Calculated results with some random noise added

approximate HSE06 predicts that an interstitial N atom adjacent to substitutional S on the N site in wurtzite AlN (remark: the host may rearrange around S_N–N_i(-2)) has a binding energy (positive if they attract) (Fermi level at the conduction band's bottom) of 1.33 eV.
approximate HSE06 gives a complex of phosphorus at a silicon site and a silicon vacancy in α-quartz SiO2 a binding energy, neutral complex from neutral partners of 4.83 eV.
approximate HSE06 predicts that C at a site normally held by Si in the first coordination shell of the F-on-C substitution in 4H-SiC has a pair binding energy for a Fermi level at the conduction band's bottom of 2.5 eV.
approximate HSE06 gives Sn on In's site next to a vacancy of In in CuAu-I ordered InGaAs2 (an ordered alloy) (remark: Sn_In–v_In can rearrange into a lower defect; v_In can rearrange into a lower defect) a stabilization energy of the pair in Sn_In(+1) + v_In(-1) → Sn_In–v_In(0) of 0.65 eV.
approximate HSE06 gives a nearest-neighbor pair of substitutional As on the C sublattice and an Al atom occupying a C site in diamond (C) a binding energy (positive if they attract) (Fermi level at the valence band's top) of 0.28 eV.
approximate HSE06 gives Al on Si's site next to La on Zr's site in ZrSiO4 (space group I41/amd) a charge-neutral pair binding energy of -0.09 eV.
approximate HSE06 predicts that the Zn_Ga-V_In complex in InGaZnO4 (space group P2/m) (an ordered alloy) (remark: the host may rearrange around Zn_Ga–v_In(-1); Zn_Ga–v_In can rearrange into a lower defect; the host may rearrange around v_In(0)) has an energy gain upon Zn_Ga(-1) + v_In(0) → Zn_Ga–v_In(-1) of 0.04 eV.
approximate HSE06 gives a nearest-neighbor pair of tin substituting for hafnium and a C_O substitution in monoclinic HfO2 an association energy for C_O(-2) + Sn_Hf(0) → C_O–Sn_Hf(-2) of 1.1 eV.
approximate HSE06 gives a F_S substitution paired with P at a S site in bulk 2H-MoS2 a complex binding energy, F_S(0) + P_S(-1) → F_S–P_S(-1) of -0.09 eV.
approximate HSE06 gives a complex of a vacancy left by a missing Mg atom and the B-on-Mg substitution at nearest-neighbour separation in rock-salt MgO a binding energy associated with B_Mg(+1) + v_Mg(-1) → B_Mg–v_Mg(0) of 0.92 eV.
approximate HSE06 gives a nearest-neighbor pair of a Be atom at an interstitial site and As in place of one N atom in wurtzite GaN (space group P63mc) a binding energy when E_F lies at mid-gap of 0.26 eV.
approximate HSE06 gives In on Ga's site next to interstitial H in zinc-blende GaAs a binding energy (positive if they attract) (between neutral defects) of 0.2 eV.
approximate HSE06 predicts that a nearest-neighbor pair of a V_Al vacancy and a Si_Al substitution in α-Al2O3 (remark: Si_Al–v_Al(+3) can rearrange into a lower defect; the host may rearrange around Si_Al–v_Al(+3); Si_Al–v_Al can rearrange into a lower defect; v_Al(+2) can rearrange into a lower defect; the host may rearrange around v_Al(+2); v_Al can rearrange into a lower defect) has a reaction energy gain for Si_Al(+1) + v_Al(+2) → Si_Al–v_Al(+3) of -0.27 eV.
approximate HSE06 predicts that Hf on Si's site next to a vacancy of N in β-Si3N4 has a binding energy (positive if they attract) (Hf_Si(-1) + v_N(-1) → Hf_Si–v_N(-2)) of 2.33 eV.
approximate HSE06 predicts that a complex of the V_O defect and a single O vacancy at nearest-neighbour separation in rutile SnO2 (space group P42/mnm) has a neutral binding energy of 1.05 eV.
approximate HSE06 predicts that Ta on Zr's site next to interstitial O in monoclinic ZrO2 (remark: Ta_Zr–O_i(-2) is lower with its parts further apart) has an energy released by the reaction Ta_Zr(0) + O_i(-2) → Ta_Zr–O_i(-2) of 0 eV.
approximate HSE06 gives a nearest-neighbor pair of Zn on the In site and Hf on the In site in bixbyite In2O3 (space group Ia-3) a binding energy in the neutral charge state of 2.5 eV.
approximate HSE06 gives the Ag_Zn-Mg_Zn pair in wurtzite ZnO (space group P63mc) a fixed-charge binding energy (q = -1) of -0.26 eV.
approximate HSE06 gives an interstitial H atom as a nearest neighbour of an empty O lattice site in cubic Sc2O3 a complex binding energy, v_O(+2) + H_i(+1) → v_O–H_i(+3) of -0.73 eV.
approximate HSE06 predicts that the C_B-S_N pair in cubic BN (remark: C_B–S_N(0) can rearrange into a lower defect; C_B–S_N can rearrange into a lower defect) has a binding energy (positive if they attract) (C_B(-1) + S_N(+1) → C_B–S_N(0)) of 1.43 eV.
approximate HSE06 predicts that a complex of germanium in place of one gallium atom and sulfur at an oxygen site in monoclinic Ga2O3 (remark: Ge_Ga–S_O(+5) may not be converged; the host may rearrange around Ge_Ga–S_O(+5); S_O(+4) may not be converged; the host may rearrange around S_O(+4)) has a binding energy (positive if they attract) (Fermi level at the host's own trapped hole's level) of -1.58 eV.
approximate HSE06 gives O on P's site next to a vacancy of P in zinc-blende InP (remark: the host may rearrange around O_P–v_P(0)) a pair binding energy (O_P(+1) + v_P(-1) → O_P–v_P(0)) of 0.8 eV.
approximate HSE06 predicts that N on O's site next to P on Si's site in hafnon (HfSiO4) has a complex binding energy for total charge +1 of 0.22 eV.
approximate HSE06 predicts that Zn substituting for Ga next to the Te_Sb substitutional defect in zinc-blende GaSb (space group F-43m) has a neutral complex dissociation energy of 1.29 eV.